{"compound": "monoclinic YTaO₄", "space_group": "C2/c, no. 15", "system": "copper interstitial", "method": "an ML model of the study of a defect (r2SCAN, against HSE06's band edges)", "remark": "further charges may be stable", "E_form (mid-gap Fermi level, growth conditions favoring the defect) [eV]": 2.34}
{"compound": "monoclinic As₄S₄", "space_group": "C2/c, no. 15", "method": "ML-G0W0 with spin-orbit coupling", "estimated bandgap energy [eV]": 2.83}
{"compound": "glassy As₁₀Sb₉₀ (at.%)", "method": "an ML model of a learned potential", "specific mass [g cm⁻³]": 5.75}
{"compound": "triclinic C₁₀H₁₄F₄O₂", "space_group": "P1̄, no. 2", "method": "ML-r2SCAN+rVV10", "effective hole mass [m0]": 9.6}
{"compound": "rhombohedral Na₄Pd₂P₄H", "space_group": "R3̄, no. 148", "method": "ML-HSE06", "estimated bandgap energy [eV]": 0.00}
{"compound": "hexagonal Ta₄SnO₂", "space_group": "P6₃/mmc, no. 194", "method": "ML-r²SCAN", "bulk modulus K [GPa]": 202}
{"compound": "Ca3Hf2TiP6", "space_group": "C2/m", "method": "ML-r²SCAN", "plasma energy [eV]": 2.11}
{"compound": "Cd2(TeO4)(OH)2", "space_group": "C2/c", "method": "ML-r²SCAN", "effective hole mass [m0]": 3.20}
{"compound": "tetragonal Ag₂CdSiTe₄", "space_group": "I4̄, no. 82", "system": "antisite silver on the cadmium sublattice", "method": "ML-r2SCAN+rVV10 with HSE06 band edges", "remark": "further charges may be stable", "(0/-) level relative to the valence band maximum [eV]": 0.05}
{"compound": "SrSi on CdS(0001)", "method": "ML-r2SCAN with HSE06 band edges", "remark": "this method failed a lab check", "Schottky barrier to the conduction band [eV]": -0.48}
{"compound": "rhombohedral InLa₂Zn₃", "space_group": "R3̄m, no. 166", "system": "(101̄7) surface", "method": "ML-r²SCAN", "vacuum work function [eV]": 3.06}
{"compound": "glassy Si₀.₇₉Sr₀.₂₁O₁.₄₃₉N₀.₂₃₄", "method": "ML-HSE06", "remark": "a learned potential made the glass", "estimated E_g (with band tails) [eV]": 4.61}